compound  symmetry  system  functional  remark  result
non-crystalline Si₀.₃₁₅C₀.₆₈₅:H (27 at.% H, density 2.373 g/cm³)  -  -  ML-r²SCAN+rVV10  a learned potential made the glass  energy of formation from the elements 0.22 eV per atom
Ta₂FeS₆  #162  (0001) slab  ML-r²SCAN+rVV10  -  surface energy σ 0.18 J m-2
Rh₂CaBa₃O₉  #164  neutral vacancy on the O sublattice, O-rich growth conditions  ML-DFT-r2SCAN  -  energy of formation 1.60 eV
film of CaS(100) on Sr₂In₂O₅(100)  -  -  ML-r²SCAN+rVV10  this method failed a lab check  work of separation (WoS) 1.31 J m-2
Hf₅Ga₃/AlN(0001) interface  -  -  ML-r²SCAN with HSE06 band edges  this method failed a lab check  n-type barrier height 2.21 eV
Ba₂AlC₂O₆F₃  #60  vacancy on the F sublattice  ML-DD-RSH-CAM  further charges may be stable  (0/−) defect level above the top of the valence band 8.23 eV
manganese mononitride  #60  -  ML-DFT-r2SCAN  -  bulk modulus B 128 GPa
Al₂PtMn₄B₄O₁₂  #121  -  ML-DFT-r2SCAN  -  electron effective mass m* 1.19 m₀
ordered Ga₀.₂Al₀.₈Sb  #44  Mg incorporated on the Ga sublattice  ML-DFT-HSE06  further charges may be stable  (0/−) defect level above the top of the valence band 0.02 eV
ReK₃N₃  #14  -  ML-DFT-HSE06  -  predicted E_g 2.73 eV
Hf(0001)/rock salt-type KCl(110) interface  -  -  ML-r²SCAN+rVV10 with HSE06 band edges  -  n-type barrier height 1.49 eV
Zn₂SiS₂  #156  (01-12) slab  ML-RPBE  -  E_ads(O) from RPBE -0.35 eV
C₁₅H₁₃Br₃N₂O₃  #129  -  ML-DFT-r2SCAN  -  ε_s 4.11
Nb₂Se₃ (2L)  -  -  ML-r²SCAN+rVV10  this method failed a lab check  reversible work of separation per unit interface area 0.373 J m-2
Zn₂Rb₂O₃  #12  -  ML-DFT-r2SCAN  without LO-TO splitting  highest phonon wavenumber at q = 0 (without LO–TO splitting) 609 cm⁻¹
ZnSeTe (Te content 31.25%)/CdSe heterojunction grown on ZnTe(001)  -  -  ML-HSE06 + spin-orbit coupling  this method failed a lab check  hole barrier from ZnSe₀.₆₈₇₅Te₀.₃₁₂₅ into CdSe 0.53 eV
Au2AlBS4  I-4  -  ML-r²SCAN+rVV10  -  predicted E_g 1.42 eV
Cr₃AlHfGeC₂  #5  -  ML-DFT-r2SCAN  -  plasma frequency 1.64 eV
non-crystalline As-S-Te (33 at.% S and 11 at.% Te, balance As)  -  -  ML-DFT-HSE06  a learned potential made the glass  predicted gap without tail states 1.96 eV
NaGe₆H₂O₄N₂·2H₂O  #2  (001) slab, from the bulk band edges  ML-DFT-HSE06  -  VBM depth below vacuum 5.62 eV
amorphous W85Zr15 oxynitride with 41% N  -  -  ML-r²SCAN+rVV10  a learned potential made the glass  density 7.42 g/cm^3
ScTl₅O₄  #59  -  ML-DFT-r2SCAN  -  predicted E_g 0.93 eV
Sn₄CuNi₁₇Te₂Se₂  #99  -  ML-DFT-r2SCAN  -  predicted E_g 0.00 eV
Pd₂V₄Sc₆Ca₃F₅  #99  -  ML-DFT-r2SCAN  -  predicted E_g 0.00 eV
C10H8CdFN3O2  P-1  -  ML-r²SCAN+rVV10  -  modulus of elasticity in shear 7.0 GPa
YRhB₂O₆  #148  (01-15) slab  ML-DFT-r2SCAN  -  surface energy σ 1.27 J m-2
Mo₃Ni on an a-SiO₂ substrate  -  -  ML-DFT-r2SCAN  a learned potential made the glass  unrelaxed interfacial separation energy per unit area 1.40 J m-2
CuSeO4  Pnma  -  ML-r²SCAN, quasi-harmonic to first order  -  r2SCAN-calculated average linear thermal expansivity at T = 300 K 13.3 10⁻⁶/K
Co₂ZrHf₂  #127  Co–Hf exchange defect, charge: 0  ML-DFT-r2SCAN  -  close anti-site pair energy 2.27 eV
ZrV₂B₂  #15  -  ML-DFT-r2SCAN  -  bulk modulus B 203 GPa
ScBiO₂  #147  -  ML-r²SCAN+rVV10  -  predicted E_g 0.00 eV
NbSe₂(0001)/ZnSnF₆(01-12)  -  -  ML-r²SCAN+rVV10 with HSE06 band edges  this method failed a lab check  n-type barrier height 0.45 eV